Surrogate-model predictions

ML-r2SCAN+rVV10 run on BaPd (010) [Cmcm]/C (0001) [P6_3/mmc] finished: ideal work of separation = 0.55 J m⁻²
ML-r2SCAN+rVV10 run on GeTe (111) [Fm-3m]/NiTiO3 (0001) [R-3] finished: ideal work of separation = 1.11 J m⁻²
ML-r2SCAN+rVV10 run on Ca2Ta2O7 (110) [Fd-3m]/Rb2TeCl6 (110) [Fm-3m] finished: ideal work of separation = 0.5 J m⁻²
ML-r2SCAN+rVV10 run on LaZn5 (10-10) [P6/mmm]/Cu3NbSe4 (110) [P-43m] (remark: this method failed a lab check: work of separation) finished: ideal work of separation = 1.66 J m⁻²